compound; symmetry; method; result
CaWO4; I41/a; ML-HSE; high-frequency dielectric constant 3.44
GdNb3O9; P21/m; ML-HSE; high-frequency dielectric constant 4.81
Sr₃Te₄O₁₁; #2; ML-PBEsol+U; high-frequency dielectric constant 3.80
orthorhombic antiperovskite Ca₃AsN; -; ML-HSE; high-frequency dielectric constant 6.97
Cs₈TiCr₃O₁₅; #1; ML-HSE; high-frequency dielectric constant 2.73
SrMn2SiO4; I222; ML-HSE; high-frequency dielectric constant 3.74
PbMg₇Sb₈S₁₆F₈; #1; ML-r²SCAN; electronic part of the relative permittivity at the r²SCAN level 6.28
KIn(SeO₄)₂; #148; ML-HSE; high-frequency dielectric constant 2.67
ScAl₃N₄; #8; ML-HSE; high-frequency dielectric constant 4.61
Rb₄Fe₂O₅; #14; ML-r2SCAN+U and HSE06; high-frequency dielectric constant 3.09
FeGeO3; Ima2; ML-r2SCAN+U and HSE06; high-frequency dielectric constant 3.59
Sr₈Te₄Se₅O₁₅; #98; ML-HSE; high-frequency dielectric constant 4.20